Learned estimates of DFT results for known or invented materials.

compound & symmetry & method & cohesive energy [eV per atom] \\
\hline
Nb12WAl3 & Pmmm & ML-r²SCAN & 6.19 \\
C3 N3 Sn1 Ti4 Y1 Zr4 & P4/nmm, no. 129 & ML-r²SCAN & 6.70 \\
Ag1 Hf8 Zn3 & P4/mmm, no. 123 & ML-r²SCAN & 5.02 \\
Ag1 Hf1 Te4 & C2/m, no. 12 & ML-r2SCAN+rVV10 & 3.75 \\
CrPd2Pt3 & P-3m1 & ML-r²SCAN & 5.01 \\
Pt4 Ta3 Ti1 & P4/mmm, no. 123 & ML-r²SCAN & 7.17 \\
Fr1 S3 Sc2 Se1 Sr1 & P2/m, no. 10 & ML-r2SCAN+rVV10 & 4.99 \\
Bi1 La1 Pt1 & P-6m2, no. 187 & ML-r²SCAN & 5.07 \\